Predictions of a model fitted to DFT for materials that may not exist (not simulated directly):

ML-DD-r²SCANH with spin-orbit coupling run on tetragonal YbBi₂O₄I in P4/mmm, No. 123 finished: energy by which the lowest direct gap exceeds the band gap with the DD-r2SCANH functional = 0.17 eV
ML-DD-r²SCANH with spin-orbit coupling run on Mg5ZnP4 in Pmmn finished: energy by which the lowest direct gap exceeds the band gap with the DD-r2SCANH functional = 0.04 eV